Surrogate-model predictions

## monoclinic HfO2, Ni at an interstitial site and a single Cu interstitial side by side
estimated HSE06 results
remark: shallow levels aren't counted
location of ε(+3/+2) above the valence band edge: 2.2 eV

## rhombohedral LaAlO3, Ge substituting for Al paired with Na replacing an Al atom
ML-estimated HSE06 results
remark: shallow levels aren't counted
thermodynamic -1/-2 level above the valence band: 5.3 eV

## ZrO2, vacancy-assisted Ga on O sites (with V_O) carrying total charge -1, tetragonal
ML-estimated r2SCAN results
migration energy: 2.83 eV

## diamond cubic Si, nearest-neighbor pair of a Na atom at an interstitial site and interstitial N
ML-HSE06 results
remark: shallow levels aren't counted
(+1/0) level measured from the valence band maximum: 0.26 eV

## ZnO, Sn in interstitial configuration [0], wurtzite
estimated r2SCAN results
migration enthalpy: 0.91 eV

## SiC, interstitial W atom in charge state +2, 3C
estimated HSE06 results
migration barrier: 2.36 eV

## beta-Ga2O3 (C2/m), substitutional W on the Ga site directly beside the Ge-on-Ga substitution
ML-estimated HSE06 results
pair binding energy for a Fermi level at the conduction band's bottom: -0.05 eV

## wurtzite AlN (P63mc), vacancy of N next to interstitial Co
ML-estimated HSE06 results
binding energy (positive if they attract) (v_N(+2) + Co_i(+2) → v_N–Co_i(+4)): -1.15 eV

## bixbyite In2O3 (Ia-3), Ca on In's site next to Hf on In's site
estimated HSE06 results
remark: shallow levels aren't counted
transition level for +1/0 relative to the VBM: 0.32 eV

## α-quartz SiO2, Hf_Si-S_O complex
ML-estimated HSE06 results
remark: shallow levels aren't counted
transition level above valence band (+4/+3): 0.21 eV

## wurtzite GaN (P63mc), nearest-neighbour configuration of the Na interstitial and the N monovacancy
ML-estimated HSE06 results
binding energy (positive if they attract) (between neutral defects): 1.23 eV

## sapphire (Al2O3), Lu_Al-Ni_Al pair
surrogate HSE06 results
binding energy (positive if they attract) (Lu_Al(0) + Ni_Al(+1) → Lu_Al–Ni_Al(+1)): 0.27 eV

## CdTe (F-43m), interstitial Zr atom in the +1 charge state, zinc-blende
ML-predicted r2SCAN results
migration barrier: 1.22 eV

## InP (F-43m), diffusing Pt interstitials, q = +1, zinc-blende
ML-r2SCAN results
hopping barrier for long-range diffusion: 0.63 eV

## rutile SnO2 (P42/mnm), Ca_Sn-Na_i pair
ML-predicted HSE06 results
remark: shallow levels aren't counted
energy of the 0/-1 transition above the valence band top: 0.8 eV

## zinc-blende BAs, 1NN complex of S occupying one As site with the S_As substitutional defect
ML-estimated HSE06 results
binding energy (positive if they attract) (S_As(+1) + S_As(+1) → S_As–S_As(+2)): -0.43 eV

## cubic BN, C at a site normally held by B immediately neighbouring an interstitial Fe atom
ML-HSE06 results
pair binding energy for a Fermi level at the conduction band's bottom: 1.97 eV

## zinc-blende AlAs, Ag substituting for Al and one Si atom in place of a host Al atom side by side
surrogate HSE06 results
binding energy associated with Ag_Al(0) + Si_Al(+1) → Ag_Al–Si_Al(+1): 0.21 eV

## β-Si3N4, Ag_Si-Al_Si pair
surrogate HSE06 results
defect-pair binding energy for Ag_Si(-2) + Al_Si(-1) → Ag_Si–Al_Si(-3): -0.82 eV

## zinc-blende GaAs (F-43m), Si occupying one Ga site and Cr at an interstitial site side by side
estimated HSE06 results
binding energy in the neutral charge state: 0.2 eV